Estimated by a model fitted to DFT

Crystal; Method; Remark; Result
PrHg(110)/Ca3WO6(010) interface; ML-predicted r2SCAN+rVV10; this method failed a lab check: work of separation; work per unit area to separate the interface into two free surfaces 1.6 J/m²
Ga(010)/rock salt-type TaN(001) stack; ML-predicted r2SCAN+rVV10; this method has passed no lab check, and failed one on pairs that react; reversible work per unit area to separate the interface into two free surfaces 1.8 J/m²
F-43m ZnS(100) on P-6m2 GaSe(0001); ML-predicted r2SCAN+rVV10; -; work per unit area to separate the interface into two free surfaces 0.2 J/m²
Li(100)/FePt(101) interface; ML-predicted r2SCAN+rVV10; -; work per unit area to separate the interface into two free surfaces 2.6 J/m²
MgAu(100)/Ga(111) interface; ML-predicted r2SCAN+rVV10; -; work per unit area to separate the interface into two free surfaces 1.8 J/m²
Ti5Se4(110)/hexagonal La(0001) interface; ML-predicted r2SCAN+rVV10; -; work per unit area to separate the interface into two free surfaces 1.8 J/m²
Pm-3m FeCo(110) on Pm-3m TmIn3(110); ML-predicted r2SCAN+rVV10; -; work per unit area to separate the interface into two free surfaces 2.6 J/m²
Na(110)/Hf(0001) interface; ML-predicted r2SCAN+rVV10; -; work per unit area to separate the interface into two free surfaces 1.3 J/m²
P63/mmc Zr(0001) on R-3m NaN3(01-12); ML-predicted r2SCAN+rVV10; this method failed a lab check: work of separation; work per unit area to separate the interface into two free surfaces 1 J/m²
TaO2(100)/Au(100) interface; ML-predicted r2SCAN+rVV10; -; work per unit area to separate the interface into two free surfaces 1 J/m²
Ni2Ge(100)/Y2BiO2(101) interface; ML-predicted r2SCAN+rVV10; -; work per unit area to separate the interface into two free surfaces 1.6 J/m²
Hf3AlN(001)/cubic TaN(100) interface; ML-predicted r2SCAN+rVV10; -; work per unit area to separate the interface into two free surfaces 3 J/m²